Approximate values from a learned model for possibly hypothetical materials:

Bi(01-12)/1L-HfSe2 junction by ML-r2SCAN+rVV10 with HSE06 band edges (remark: this method failed a lab check) -> n-type barrier height 0.22 eV
RuAl(110)/1L-InSe junction by ML-r2SCAN+rVV10 with HSE06 band edges (remark: this method failed a lab check) -> n-type barrier height 0.84 eV
Ir(111)/1L-ZrS2 junction by ML-r2SCAN+rVV10 with HSE06 band edges (remark: this method failed a lab check) -> n-type barrier height 0.67 eV
Cd(0001)/1L-PtS2 junction by ML-r2SCAN+rVV10 with HSE06 band edges (remark: this method failed a lab check) -> n-type barrier height 0.62 eV
monolayer WSe2 on Fe(100) by ML-r2SCAN+rVV10 with HSE06 band edges (remark: this method failed a lab check) -> n-type barrier height 0.50 eV
Hf(10-10)/1L-MoTe2 junction by ML-r2SCAN+rVV10 with HSE06 band edges (remark: this method failed a lab check) -> n-type barrier height 0.73 eV
Nb2CS2/1L-h-BN junction by ML-r2SCAN+rVV10 with HSE06 band edges (remark: this method failed a lab check) -> n-type barrier height 3.98 eV
Zr(0001)/1L-GaS junction by ML-r2SCAN+rVV10 with HSE06 band edges (remark: this method failed a lab check) -> n-type barrier height 1.69 eV